Surrogate-model predictions

ML-predicted r2SCAN+rVV10 run on Ti2Se(010) (Pnnm) with a Ta2Si(211) (I4/mcm) overlayer finished: interfacial work of separation = 3.28 J/m2
ML-predicted r2SCAN+rVV10 run on C(110) (Fd-3m) with an AgTcO4(001) (I41/a) overlayer finished: interfacial work of separation = 2.12 J/m2
ML-predicted r2SCAN+rVV10 run on CuZn(110) on NbN(110) (rock salt structure) (remark: this method has passed no lab check, and failed one on pairs that react) finished: interfacial work of separation = 2.7 J/m2
ML-predicted r2SCAN+rVV10 run on RuO2(100) (rutile type) with a RuAl(110) overlayer (remark: this method has passed no lab check, and failed one on pairs that react) finished: interfacial work of separation = 3.07 J/m2